# Approximate values from a learned model for possibly hypothetical materials

Crystal & Symmetry & Functional & Remark & Result \\
\hline
Ba2AgZn4In3 & P-4m2 & ML-DFT-r2SCAN & - & volume 25.2 Å³/atom \\
Mn5Si3 & Cmmm, no. 65 & ML-DFT-r2SCAN & - & unscreened plasma energy of free electrons 2.76 eV \\
Ag(111) on CaWO4(001) (scheelite structure) & - & ML-r2SCAN+rVV10 & this method failed a lab check & work of adhesion (at most twice the metal's surface energy) 0.456 J/m² \\
Zn7Mn5Sc & Imm2, no. 44 & ML-DFT-r2SCAN & - & resistivity times mean free path along worst axis 41.8 ×10⁻¹⁶ Ω m² \\